Approximate values from a learned model for known or invented materials (not calculations):

Compound  Method  Remark  Formation energy [eV per atom]
amorphous Fe0.42B0.07P0.51  ML-r2SCAN  a learned potential made the glass  -0.15
amorphous Al60Co40 oxynitride with 69% N  ML-r2SCAN+rVV10  a learned potential made the glass  -1.40
amorphous Si78Y16Al6 oxide  ML-r2SCAN+rVV10  a learned potential made the glass  -3.11
amorphous Zr74La26 oxynitride with 45% N  ML-r2SCAN+rVV10  a learned potential made the glass  -2.74
amorphous B0.73K0.16Si0.11O1.395  ML-r2SCAN+rVV10  a learned potential made the glass  -2.59
amorphous Ta0.47Sr0.41Hf0.12O1.825  ML-r2SCAN+rVV10  a learned potential made the glass  -3.29
amorphous Si39Ca36Fe25 oxide  ML-r2SCAN+rVV10  a learned potential made the glass  -2.97
amorphous B-N-H-Si (32 at.% N, 18 at.% H and 6 at.% Si, balance B, 1.953 g/cm3)  ML-r2SCAN+rVV10  a learned potential made the glass  -0.60